A fitted model's guesses for possibly hypothetical materials (not simulated directly).

With ML-DFT (r2SCAN), we obtain for the Ca-Y-Al compound CaY3Al8 (R3m) a plasma energy of 3.7 eV.
With ML-r2SCAN, averaged at 300 K, over all directions, we obtain for AlPuO3 (Pm-3m) an avg. m_h* of 7 m_e.
Calculations on ZnAlKSb4P (Pnma) with ML-DFT (r2SCAN) yield a static k value of 15.
With ML-r2SCAN+rVV10 with HSE06 band edges, we obtain for a HfO2 (110) (Pca21)/CdZnTe2 (100) (P-4m2) [zincblende (110)] junction a valence band offset ΔE_v (positive if lower in CdZnTe2) of -2.9 eV.
With ML-r2SCAN+rVV10 with HSE06 band edges, we obtain for Fm-3m Al(111) on Pnma SrHfO3(010) (remark: this method failed a lab check) a φ_Bn of 1.6 eV.
With ML-TASK, we obtain for the scandium gallium telluride ScGaTe3 (Cmc21) a predicted band gap E_g of 1.1 eV.
Calculations on the Pd-Sn compound Pd5Sn (C2/m) with ML-DFT (r2SCAN) yield a shear modulus of 47 GPa.
With ML-DFT (r2SCAN), we obtain for a TiGe2 contact on InGaAs2 (110) an interfacial energy γ of 0.9 J m⁻².
Calculations on largely disordered MgZr on a-Al2O3 with ML-DFT (r2SCAN) (remark: a learned potential made the glass; this method failed a lab check) yield an effective work function of the metal on the dielectric of 3.4 eV.
Calculations on ZnScSb (Pnma) with ML-DFT (r2SCAN) yield a plasma energy of 1.6 eV.
With ML-DFT (r2SCAN), we obtain for Hf3Ag3AsW3O16 (P2/c) an enthalpy of formation of -2.3 eV atom⁻¹.
Calculations on a neutral Pd-site vacancy in silver palladium telluride AgPd3Te4 (Pm) (Pd-rich) with ML-r2SCAN+rVV10 yield an E_form of 0.9 eV.
Calculations on GaZr3Ge4S (I-4m2) with ML-r2SCAN+rVV10 yield a predicted band gap E_g of 0.0 eV.
With ML-DFT (r2SCAN), we obtain for Zr9Sr3GeTe6O40 (Ia-3d) a predicted band gap E_g of 2.8 eV.
Calculations on a ScGa2 contact on β-Ga2O3 (001) with ML-DFT (r2SCAN) yield an interfacial energy γ of -0.6 J m⁻².
With ML-r2SCAN+rVV10, we obtain for amorphous Ti-Ge-Te-Nb-O (cation ratio Ti:Ge:Te:Nb = 45:34:15:6) (remark: a learned potential made the glass) a density of 4.2 g/cm³.